Learned estimates of DFT results for possibly hypothetical materials (not calculations)

Q: What does ML-r2SCAN give for Pd4Ru4Sc [I4/mmm]?
A: The bare plasma frequency ω_pl is 4.26 eV.

Q: What does ML-r2SCAN give for Zn3Ba3Se4S2 [P1]?
A: The shear modulus of elasticity is 21.1 GPa.

Q: What does ML-r2SCAN give for NiCaZn2O4(213) [I-42m] (from the bulk band edges)?
A: The ionisation energy is 4.52 eV.

Task: estimate the ML-r2SCAN+rVV10 result for C24H16N2 [Cm].
Answer: effective mass of a hole (m*_h) 5.3 m₀

Q: What does ML-r2SCAN with HSE06 band edges give for a CoSn2 contact on AlN(0001) (remark: this method failed a lab check)?
A: The φ_Bn is 1.98 eV.

Task: estimate the ML-r2SCAN result for Ba5Dy10Cu2Pd3O25 [P4/mbm] (at 300 K).
Answer: isotopically pure κ_ph 2.10 W m⁻¹ K⁻¹

Task: estimate the ML-r2SCAN+rVV10 result for ordered Mg0.5Zn0.25Cd0.25Te0.5Se0.5 [Fm-3m] (temperature: 300).
Answer: r2SCAN-BTE orientationally averaged lattice thermal conductivity at 300 K in the isotopically pure limit 1.97 W m⁻¹ K⁻¹

Task: estimate the ML-RPBE result for Pt3SnSb5(100) [P2/m].
Answer: ΔE_H (RPBE) 0.01 eV

Task: estimate the ML-HSE06 with spin-orbit coupling where it matters, averaged at 300 K, over all directions result for RaAu2SiS4 [I222].
Answer: average hole effective mass (HSE06) 0.48 m₀

Q: What does ML-r2SCAN with HSE06 band edges give for the F_i defect in SrF2 (strontium fluoride) [Pnma] (remark: further charges may be stable)?
A: The (+1/0) CTL above the VBM is 0.97 eV.

Task: estimate the ML-r2SCAN result for LiHgCuCr2VO8(111) [C2/m].
Answer: DFT-r2SCAN adsorption energy of atomic oxygen 1.76 eV

Q: What does ML-r2SCAN+rVV10 give for amorphous Zr90Au10 oxide (remark: a learned potential made the glass)?
A: The dens. is 5.88 g/cm3.

Task: estimate the ML-HSE06, on the structure from B3LYP result for Ti2V7Pb3O24 [P-1].
Answer: high-frequency dielectric constant (HSE06) 4.65

Q: What does ML-r2SCAN, from the Fermi surface give for HfCoPtIn [F-43m]?
A: The average plasma frequency is 2.82 eV.

Task: estimate the ML-r2SCAN result for amorphous Si51N27H17O5 at 2.303 g/cm³ (remark: a learned potential made the glass).
Answer: static k value 9.4

Q: What does ML-r2SCAN with HSE06 band edges give for a VH2 contact on H-terminated diamond(110) (remark: this method failed a lab check)?
A: The φ_Bn is 4.91 eV.

Task: estimate the ML-r2SCAN result for amorphous Ge74Si26 oxide (remark: a learned potential made the glass).
Answer: static k value 5.05

Task: estimate the ML-r2SCAN+rVV10 with HSE06 band edges result for TbZn(100)/ZnSe(110) (remark: this method failed a lab check; 4f levels left out).
Answer: φ_Bn 0.48 eV

Task: estimate the ML-r2SCAN+U result for Ba2Mn2PoSO9 [P21].
Answer: effective mass of a hole (m*_h) 9.6 m₀

Q: What does ML-r2SCAN give for the (11-20) surface of CaY4ReIr2AlH24 [P3m1]?
A: The surface energy σ is 0.66 J/m2.

Task: estimate the ML-r2SCAN result for the (10-12) surface of Zn2PdF6 [P-31m] (from the bulk band edges).
Answer: ionisation energy 7.82 eV

Task: estimate the ML-r2SCAN+rVV10 result for melt-quenched amorphous InGeZnSnOx (In:Ge:Zn:Sn = 31:29:23:17) (remark: a learned potential made the glass).
Answer: formation energy relative to the pure elements -1.73 eV atom⁻¹

Q: What does ML-r2SCAN give for aluminum dissolved at low concentration in fcc copper?
A: The solution energy E_sol (elemental solute reference) is -0.76 eV.

Q: What does ML-r2SCAN+rVV10 with HSE06 band edges give for Fm-3m CsH(100) on P3121 Te(10-10)?
A: The valence band discontinuity ΔE_v (positive if higher in CsH) is -0.41 eV.